ML estimates for materials that may not exist (not first-principles results).

Q: What does ML-r²SCAN+U and HSE06 give for Ba$_2$LaAgO$_6$ (C2/m)?
A: The total infrared intensity is 8220 km/mol.

Task: estimate the ML-r²SCAN result for La3Cu9Hf2 (Immm).
Answer: mean ε2 over 800–2500 nm (interband only, no Drude term) 49.8